These calculated values have been blurred a little, so none is exact.

Entry for diffusion of the Si_{Sn}-V_{Sn} complex in tetragonal tin dioxide (P4₂/mnm, rutile, net charge -4): approximate r2SCAN highest saddle-point energy for solute jumps = about 2.2 eV.
In the approximate HSE06+SOC description of the junction between InₓAl₁₋ₓP (x = 0.25) and AlAs₁₋ₓPₓ (x = 0.25) on GaAs(001), the VBO (In₀.₂₅Al₀.₇₅P relative to AlAs₀.₇₅P₀.₂₅) is -0.4 eV.
Approximate r2SCAN predicts the vacancy formation energy E_f for diffusion of the Ru_{Ir}-V_{Ir} complex in iridium to be about 1.66 eV.
The approximate r2SCAN number for the metastable ε(2+/+) − Ev of N on O's site next to interstitial H in rutile GeO2 (P42/mnm) is -0.96 eV.
The approximate r2SCAN functional places the highest saddle-point energy for solute jumps for diffusion of the Mo_{Al}-V_{Al} complex in aluminum at about 2.54 eV.
Method: approximate HSE06; property: E_bind (energy cost of separating the pair) for neutral pair from neutral constituents; structure: N on O's site next to interstitial H in MgO (Fm-3m); value: about 5.62 eV.
Approximate PBE0 | V_{O}–N_{O} in tetragonal germania | ε(+/-) − Ev | about 4.5 eV
Approximate HSE06 predicts the E_bind (energy cost of separating the pair) for neutral pair from neutral constituents for V_{O}–P_{Si} in tetragonal hafnium silicate (I4₁/amd) to be about 2.38 eV.
This section concerns a Σ13(320) tungsten grain boundary containing one vacancy at the spacious site and another at the compressed site, whose segregation energy normalized by the number of defects in approximate r²SCAN (Ansatz, on a learned potential's structure, grain ang: 14, mesh ang: 32, relaxed ang: 10) is about -2.16 eV.
Approximate HSE06 ε(2+/0) − Ev for Hᵢ–F_{O} in monoclinic HZO (Pc, ordered alloy): 3.43 eV.
This section concerns Ti_{Al}–Sc_{Al} in aluminum nitride, whose E_bind (energy cost of separating the pair) for neutral pair from neutral constituents in approximate HSE06 is about 0.48 eV.
In this work, the energy with respect to the main interfacial site when replacing silicon in the first atomic layer of Si₀.₇₅Ge₀.₂₅ for the Si₀.₇₅Ge₀.₂₅/Si(001) heterojunction with Sn on an interfacial Ge or Si site (1.69×10¹⁴ cm⁻²) (remark: the alloy is an ordered stand-in) at the approximate r2SCAN level is about 0.01 eV.
We consider Cd replacing Ga or In at the interface of In₀.₅Ga₀.₅As grown on InP(001) (1.43×10¹⁴ cm⁻²), for which the approximate HSE06 dopant energy on the Ga sublattice deep inside In₀.₅Ga₀.₅As, relative to the primary interface site is about -0.1 eV.
Approximate PBE0 | Sr on La's site next to a vacancy of La in hexagonal La2O3 (P-3m1) (remark: the host may rearrange around Sr_La–v_La(-2)) | ε(2-/4-) − Ev | 2.55 eV
Approximate r²SCAN+rVV10 | β-Co(100) covered by cubic scandium monosulfide (100) | work of separation | 2.0 J/m²
The short answer is that the approximate r2SCAN impurity-vacancy binding energy (positive for attraction) for diffusion of the Sn_{Rh}-V_{Rh} complex in rhodium metal is about 0.29 eV.
The entry for N on C's site next to Si on C's site in 4H-SiC (P63mc) records the approximate r2SCAN lowest energy found at a separation of 4.36 Å relative to the nearest-neighbor pair (charge state +1) as about -0.10 eV.
